Machine-learning estimates, not calculations

I4/m Ti5Se4(100) on P63/mmc PtSb(10-10) by ML-predicted r2SCAN+rVV10 => work of separation 0.6 J/m²
Zr2Si(001) [I4/mcm] on a V(100) [Im-3m] substrate by ML-predicted r2SCAN+rVV10 => work of separation 4.64 J/m²
CuBr(110) [F-43m] on a GaP(100) [F-43m] substrate by ML-predicted r2SCAN+rVV10 => work of separation 0.63 J/m²
TiN(001) coating on Si-ended Mo5Si3(110) by ML-predicted r2SCAN+rVV10 (remark: this method has passed no lab check, and failed one on pairs that react) => work of separation 1.58 J/m²
Ru7B3(11-20) [P63mc] on an IrO2(100) [P42/mnm] substrate by ML-predicted r2SCAN+rVV10 => work of separation 3.8 J/m²
C2/m Sr2Ru3O10(10-1) on R-3m LiCoO2(10-14) by ML-predicted r2SCAN+rVV10 (remark: this method failed a lab check: work of separation) => work of separation 1.77 J/m²
Cu15Si4(100) [I-43d] on a LaZn5(11-21) [P6/mmm] substrate by ML-predicted r2SCAN+rVV10 => work of separation 2.67 J/m²
VRh3(100) [Pm-3m] on a HgF2(110) [Fm-3m] substrate by ML-predicted r2SCAN+rVV10 (remark: this method failed a lab check: work of separation) => work of separation 3.19 J/m²
VN(100) [Fm-3m] on a LaMg(100) [Pm-3m] substrate by ML-predicted r2SCAN+rVV10 => work of separation 1.99 J/m²
AlGaAs2(100) [P-4m2] [zincblende (110)] on a NaF(100) [Fm-3m] substrate by ML-predicted r2SCAN+rVV10 => work of separation 0.49 J/m²
YZn(100) [Pm-3m] on a BaI2(101) [Pnma] substrate by ML-predicted r2SCAN+rVV10 (remark: this method failed a lab check: work of separation) => work of separation 0.65 J/m²
Nb(110) on ZnO(10−10) (wurtzite structure) by ML-predicted r2SCAN+rVV10 (remark: this method failed a lab check: a work of adhesion's change between two substrates) => work of separation 2.57 J/m²
CoAl(110) coating on Mo-ended SrMoO3(001) by ML-predicted r2SCAN+rVV10 (remark: this method has passed no lab check, and failed one on pairs that react) => work of separation 2.22 J/m²
P63/mmc Re(10-11) on I41/amd SrCu2O2(100) by ML-predicted r2SCAN+rVV10 (remark: this method failed a lab check: work of separation) => work of separation 2.2 J/m²
Ti2AlN(0001) [P63/mmc] on a Tb(10-10) [P63/mmc] substrate by ML-predicted r2SCAN+rVV10 => work of separation 2.82 J/m²
TaN(10-11) [P-6m2] on a NiTe2(0001) [P-3m1] substrate by ML-predicted r2SCAN+rVV10 => work of separation 2.52 J/m²
ThN(100) [Fm-3m] on a ScS(100) [Fm-3m] substrate by ML-predicted r2SCAN+rVV10 => work of separation 2.28 J/m²
NbRh3(100) [Pm-3m] on a Ti2C(100) [Fd-3m] substrate by ML-predicted r2SCAN+rVV10 => work of separation 4.28 J/m²
Ti3AlN(110) [Pm-3m] on an Os(0001) [P63/mmc] substrate by ML-predicted r2SCAN+rVV10 => work of separation 5.16 J/m²
Pnma PdGe(101) on C2/m TaAs2(10-1) by ML-predicted r2SCAN+rVV10 => work of separation 2.11 J/m²
Al2Ge2O7(11-1) [C2/c] on a LiBr(110) [Fm-3m] substrate by ML-predicted r2SCAN+rVV10 => work of separation 0.6 J/m²
ThP(100) [Fm-3m] on a ZnSiAs2(101) [I-42d] substrate by ML-predicted r2SCAN+rVV10 (remark: this method failed a lab check: work of separation) => work of separation 0.82 J/m²
ScS(100) [Fm-3m] on a Li2CeP2(0001) [P-3m1] substrate by ML-predicted r2SCAN+rVV10 (remark: this method failed a lab check: work of separation) => work of separation 0.8 J/m²
InBO3(10-11) [R-3c] on a ScNbO4(010) [P2/c] substrate by ML-predicted r2SCAN+rVV10 => work of separation 1.35 J/m²